Estimates for ideal, clean interfaces

{"compound": "P-62m Pd2Si(10-10) on P-3m1 HfTe2(0001)", "method": "estimated r2SCAN+rVV10", "work of separation [J/m²]": 0.91}
{"compound": "Pnma TiSi(210) on P4/nmm InBi(001)", "method": "estimated r2SCAN+rVV10", "work of separation [J/m²]": 0.91}
{"compound": "monoclinic SrBiO3(010)/cubic CdS(110) interface", "method": "estimated r2SCAN+rVV10", "work of separation [J/m²]": 1.12}
{"compound": "orthorhombic SrHfO3(010)/orthorhombic CoAsS(010) interface", "method": "estimated r2SCAN+rVV10", "work of separation [J/m²]": 1.07}
{"compound": "orthorhombic ScGe(111)/fcc Cu(110) interface", "method": "estimated r2SCAN+rVV10", "work of separation [J/m²]": 2.35}
{"compound": "monoclinic Pd7Se2(001)/orthorhombic Ta3S2(010) interface", "method": "estimated r2SCAN+rVV10", "work of separation [J/m²]": 1.15}
{"compound": "3C-Ag(110)/trigonal ZrTe2(0001) interface", "method": "estimated r2SCAN+rVV10", "work of separation [J/m²]": 0.92}
{"compound": "orthorhombic ScGe(111)/tetragonal BaTiO3(110) interface", "method": "estimated r2SCAN+rVV10", "remark": "this method failed a lab check: work of separation", "work of separation [J/m²]": 1.41}
{"compound": "B2 SmRh(111)/NaCl-type GdSb(100) interface", "method": "estimated r2SCAN+rVV10", "work of separation [J/m²]": 2.13}
{"compound": "cubic BaZrO3(110)/tetragonal RuIn3(101) interface", "method": "estimated r2SCAN+rVV10", "work of separation [J/m²]": 0.89}
{"compound": "cubic CuBr(110)/tetragonal AgInS2(110) interface", "method": "estimated r2SCAN+rVV10", "work of separation [J/m²]": 0.79}
{"compound": "Mo(110)–HfGeO4(001) (scheelite structure) interface", "method": "estimated r2SCAN+rVV10", "remark": "this method failed a lab check: a work of adhesion's change between two substrates", "work of separation [J/m²]": 2.42}
{"compound": "Mo(110) on ZnF2(100) (rutile structure)", "method": "estimated r2SCAN+rVV10", "remark": "this method has passed no lab check, and failed one on pairs that react", "work of separation [J/m²]": 1.66}
{"compound": "cubic CdTe(110)/hexagonal MoSe2(0001) interface", "method": "estimated r2SCAN+rVV10", "work of separation [J/m²]": 0.22}
{"compound": "tetragonal NbTe4(100)/chalcopyrite AgAlTe2(101) interface", "method": "estimated r2SCAN+rVV10", "remark": "this method failed a lab check: work of separation", "work of separation [J/m²]": 0.32}
{"compound": "I41md NbP(001) on P4/nmm ZrS(001)", "method": "estimated r2SCAN+rVV10", "work of separation [J/m²]": 2.67}
{"compound": "face-centered cubic Pd(100)/tetragonal AgAuF4(110) interface", "method": "estimated r2SCAN+rVV10", "remark": "this method failed a lab check: work of separation", "work of separation [J/m²]": 1.15}
{"compound": "tetragonal Bi2O2Te(101)/tetragonal LuVO4(100) interface", "method": "estimated r2SCAN+rVV10", "work of separation [J/m²]": 0.45}
{"compound": "tetragonal WSi2(001)/tetragonal Ta3B2(100) interface", "method": "estimated r2SCAN+rVV10", "work of separation [J/m²]": 4.95}
{"compound": "orthorhombic ZrPtGe(100)/face-centered cubic Au(111) interface", "method": "estimated r2SCAN+rVV10", "work of separation [J/m²]": 3.28}
{"compound": "tetragonal Pt3Ge(112)/orthorhombic BaAu2P4(001) interface", "method": "estimated r2SCAN+rVV10", "remark": "this method failed a lab check: work of separation", "work of separation [J/m²]": 2.06}
{"compound": "antifluorite Ir2P(110)/hexagonal Ti(10-11) interface", "method": "estimated r2SCAN+rVV10", "work of separation [J/m²]": 5.37}
{"compound": "trigonal Te(10-10)/tetragonal KN3(100) interface", "method": "estimated r2SCAN+rVV10", "work of separation [J/m²]": 0.21}
{"compound": "rhombohedral MoB2(10-14)/antifluorite Na2Te(111) interface", "method": "estimated r2SCAN+rVV10", "remark": "this method failed a lab check: work of separation", "work of separation [J/m²]": 0.73}